Surrogate-model predictions

Crystal; Theory; Remark; Work of separation [J/m²]
Pnma CoB(210) on P4mm BaTiO3(100); ML-r2SCAN+rVV10; this method failed a lab check: work of separation; 1.8